Surrogate-model predictions

According to ML-r2SCAN+rVV10, a rock-salt NdSb(100)/fcc Al(110) stack has a work of separation of 1.09 J/m².